Surrogate-model predictions

Q: What does ML-predicted HSE06 give for a complex of Be on the Hf site and substitutional Mg on the Hf sublattice in o-HfO2 (Pca21)?
A: The binding energy (positive if they attract) (Be_Hf(0) + Mg_Hf(-2) → Be_Hf–Mg_Hf(-2)) is 1.06 eV.